Crystal & Symmetry & Method & ρ [g/cm3] \\
\hline
Ba4Mg2Br9Cl3 & P1 & ML-r2SCAN+rVV10 & 4.2 \\
MnAu$_2$Te$_5$ & C2/c & ML-r2SCAN+rVV10 & 8.3 \\